Estimated by a model fitted to DFT

compound & functional & remark & ideal work of separation [J m⁻²] \\
\hline
cubic NbRh$_{3}$(110)/tetragonal MnIr(112) & estimated r2SCAN+rVV10 & - & 5.7 \\
Fm-3m CaS(100) on I4/mmm Ca2ZnN2(001) & estimated r2SCAN+rVV10 & - & 0.5 \\
cubic Ir(111)/hexagonal Mg(10$\bar{1}$0) & estimated r2SCAN+rVV10 & - & 3.5 \\
film of RuAl(110) on antifluorite-type Li$_{2}$O(110) & estimated r2SCAN+rVV10 & this method failed a lab check: a work of adhesion's change between two substrates & 1.4 \\
P42/mnm MgH2(100) on Cmcm InBr(010) & estimated r2SCAN+rVV10 & - & 0.2 \\
tetragonal CuAl$_{2}$(211)/trigonal Sc$_{2}$C(10$\bar{1}$0) & estimated r2SCAN+rVV10 & - & 2.6 \\
tetragonal TaAs(001)/hexagonal AlN(10$\bar{1}$0) & estimated r2SCAN+rVV10 & this method failed a lab check: work of separation & 2.8 \\
rhombohedral LaCuO$_{3}$(01$\bar{1}$2)/hexagonal Be(0001) & estimated r2SCAN+rVV10 & - & 6.8 \\
tetragonal HfO$_{2}$(101)/hexagonal MnTe(0001) & estimated r2SCAN+rVV10 & - & 0.4 \\
P-6m2 WC(11-20) on I4/mmm K2HgO2(110) & estimated r2SCAN+rVV10 & this method failed a lab check: work of separation & 2.4 \\
rhombohedral PdCoO$_{2}$(01$\bar{1}$5)/hexagonal CuI(0001)B & estimated r2SCAN+rVV10 & this method failed a lab check: work of separation & 1 \\
rhombohedral LaCuO$_{3}$(01$\bar{1}$2)/cubic CaO(100) & estimated r2SCAN+rVV10 & this method failed a lab check: work of separation & 1.2 \\
hexagonal Ti$_{2}$AlC(0001)/cubic BeTe(111)A & estimated r2SCAN+rVV10 & this method failed a lab check: work of separation & 2.6 \\
Cmcm Nb2B3(010) on Ccce AuSn4(010) & estimated r2SCAN+rVV10 & - & 2.5 \\
R-3m RbLaS2(0001) on Fdd2 Au2O3(110) & estimated r2SCAN+rVV10 & - & 1.3 \\
orthorhombic NiB(111)/monoclinic ZnV$_{2}$O$_{6}$(001) & estimated r2SCAN+rVV10 & this method failed a lab check: work of separation & 0.9 \\
Fm-3m Th(100) on Fm-3m YSe(100) & estimated r2SCAN+rVV10 & - & 1.3 \\
cubic TmTl(110)/orthorhombic NiSi(001) & estimated r2SCAN+rVV10 & - & 2.6 \\
cubic SmRh(100)/tetragonal Mo$_{5}$Ge$_{3}$(100) & estimated r2SCAN+rVV10 & - & 3.7 \\
Fddd TiSi2(010) on R-3m Sb2Te2Se(0001) & estimated r2SCAN+rVV10 & this method failed a lab check: work of separation & 0.7 \\
cubic PtSn$_{2}$(110)/tetragonal Ta$_{3}$B$_{2}$(110) & estimated r2SCAN+rVV10 & - & 3.3 \\
Sr(001) on HfC(110) (rock salt structure) & estimated r2SCAN+rVV10 & this method has passed no lab check, and failed one on pairs that react & 2.4 \\
orthorhombic K$_{2}$Se$_{3}$(010)/orthorhombic Ag$_{2}$O$_{3}$(010) & estimated r2SCAN+rVV10 & - & 1.7 \\
monoclinic TaTe$_{2}$(20$\bar{1}$)/orthorhombic Ni$_{2}$Si(001) & estimated r2SCAN+rVV10 & - & 1.2 \\
cubic Li(111)/hexagonal MoS$_{2}$(0001) & estimated r2SCAN+rVV10 & this method failed a lab check: work of separation & 1.2 \\
cubic Rh(100)/cubic BaTe(100) & estimated r2SCAN+rVV10 & this method failed a lab check: work of separation & 1.7 \\
cubic Rh(100)/tetragonal Cu$_{2}$WS$_{4}$(001) & estimated r2SCAN+rVV10 & this method failed a lab check: work of separation & 2.2 \\
cubic Ge(110)/orthorhombic Ca$_{2}$SnO$_{4}$(101) & estimated r2SCAN+rVV10 & - & 1 \\
film of CuPd(110) on rock salt-type LiF(110) & estimated r2SCAN+rVV10 & this method failed a lab check: a work of adhesion's change between two substrates & 0.7 \\
cubic ZrMo$_{2}$(110)/cubic TmIn$_{3}$(100) & estimated r2SCAN+rVV10 & - & 3.3 \\
I41/amd MoB(001) on Fm-3m Ar(111) & estimated r2SCAN+rVV10 & this method failed a lab check: work of separation & 0.3 \\
cubic Fe$_{4}$N(110)/rhombohedral ZnPtF$_{6}$(01$\bar{1}$2) & estimated r2SCAN+rVV10 & this method failed a lab check: work of separation & 2.3 \\